Y₄ScGa₂Ir₅ (No. 131); ML-r2SCAN; density of states at the Fermi energy: 0.42 per eV per atom
LaNi₁₂Si₆ (No. 166); ML-r2SCAN; density of states at the Fermi energy: 0.51 per eV per atom